# Surrogate-model predictions (not first-principles results)

Formula & Space group & Theory & First (lowest) plasmon energy [eV] \\
\hline
tetragonal Mg$_2$Pd$_2$AlZn$_5$ & P4/mbm & ML-r2SCAN meta-GGA & 12.7 \\